Approximate values from a learned model for real and hypothetical materials (not simulated directly)

Crystal & Functional & Remark & Electron Schottky barrier [eV] \\
\hline
ZrS$_3$ monolayer in contact with Ir(111) & ML-r2SCAN+rVV10 with HSE06 band edges & this method failed a lab check & 0.26 \\